Neural-network predictions for materials that may not exist:

compound	space group	system	theory	result
tetragonal Ti2PdPt3O12	P4/n	temperature: 300	ML-r2SCAN	mean κ_lat at 300 K with no phonon–isotope scattering (r2SCAN phonon BTE) 17.7 W m-1 K-1
cubic LiCu3ZrSe4	P-43m	300 K	ML-r²SCAN+rVV10	isotope-pure lattice thermal conductivity (LTC) 2.99 W m-1 K-1
Ca6Fe(CN2)2N3	P21212	at 300 K	ML-r2SCAN	isotope-pure lattice thermal conductivity (LTC) 2.54 W m-1 K-1
Mg2Ta2O7	Cm	at 300 K	ML-r2SCAN	isotope-pure lattice thermal conductivity (LTC) 3.9 W m-1 K-1